Machine-learned estimates follow: all values approximate what the named method would give, and none is a calculation or measurement. Some random noise has been added.

Entry for the Feᵢ–Bi(O) complex in cubic In₂O₃: ML-estimated HSE06 hybrid DFT association energy for neutral defects (energy released on pairing) = 0.68 eV.
In the ML-estimated HSE06 hybrid DFT description of the Bi-Sb pair (Bi_O–Sb_O) in anatase (TiO2), the binding energy of the complex for neutral defects (energy released on pairing) is 1.8 eV.
System: the P–Ru complex (P_O–Ru_i) in α-quartz GeO2 (P3_121, no. 152); functional: ML-estimated HSE06 hybrid DFT; binding energy (positive if they attract) (between neutral defects): 3.8 eV.
Within the ML-estimated HSE06 hybrid DFT approximation, the pair binding energy (neutral defects, isolated defects minus complex) for the Mn–W complex (Mn$_{i}$–W$_{i}$) in aluminum nitride (AlN) takes the value about 1.8 eV.
